{"formula": "Cr3Mo2B2", "sg": "C2/m", "xc": "ML-r²SCAN", "bulk resistivity times mean free path along the axis where the product is largest [×10⁻¹⁶ Ω m²]": 20}
{"formula": "Pd6GeBi2", "sg": "C2/m", "xc": "ML-r²SCAN", "bulk resistivity times mean free path along the axis where the product is largest [×10⁻¹⁶ Ω m²]": 21}
{"formula": "Pt3IrAg9NiSr", "sg": "P1", "xc": "ML-r2SCAN+rVV10", "bulk resistivity times mean free path along the axis where the product is largest [×10⁻¹⁶ Ω m²]": 29}
{"formula": "RhAl19La6Sr3", "sg": "P2/m", "xc": "ML-r²SCAN", "bulk resistivity times mean free path along the axis where the product is largest [×10⁻¹⁶ Ω m²]": 57}
{"formula": "Ni3Ta2", "sg": "Cmce", "xc": "ML-r²SCAN", "bulk resistivity times mean free path along the axis where the product is largest [×10⁻¹⁶ Ω m²]": 24}
{"formula": "Mg2AlSn", "sg": "P21/m", "xc": "ML-r²SCAN", "bulk resistivity times mean free path along the axis where the product is largest [×10⁻¹⁶ Ω m²]": 25}
{"formula": "CaSb4Ge2", "sg": "C2/m", "xc": "ML-r²SCAN", "bulk resistivity times mean free path along the axis where the product is largest [×10⁻¹⁶ Ω m²]": 147}
{"formula": "NbPdS3", "sg": "C2/m", "xc": "ML-r2SCAN+rVV10", "bulk resistivity times mean free path along the axis where the product is largest [×10⁻¹⁶ Ω m²]": 152}
{"formula": "La4Co3Ag2BC2", "sg": "P4/mmm", "xc": "ML-r²SCAN", "bulk resistivity times mean free path along the axis where the product is largest [×10⁻¹⁶ Ω m²]": 43}
{"formula": "AlAu4Ag", "sg": "Cmmm", "xc": "ML-r²SCAN", "bulk resistivity times mean free path along the axis where the product is largest [×10⁻¹⁶ Ω m²]": 12}
{"formula": "Li6Ca20Tl3ZnSbPd2", "sg": "Amm2", "xc": "ML-r²SCAN", "bulk resistivity times mean free path along the axis where the product is largest [×10⁻¹⁶ Ω m²]": 61}
{"formula": "La8Mn3Sn12Rh9Pb6", "sg": "Amm2", "xc": "ML-r²SCAN", "bulk resistivity times mean free path along the axis where the product is largest [×10⁻¹⁶ Ω m²]": 76}